Estimates, from a fitted model

Each compound, then its ML-estimated band gap E_g [electronvolts]
RbSmHfSe4 1.7
CsHoZn0.99Cd0.01Se3 2.5
Zn0.3Ba0.7Se 2.8
CsEr4Si2H5 0.9
OsS0.06Se1.94 1.2
Cd0.2Hg0.8Ag4Ge2Te7 0.30
KScS1.84O0.16 3.1
MgCuO2 1.7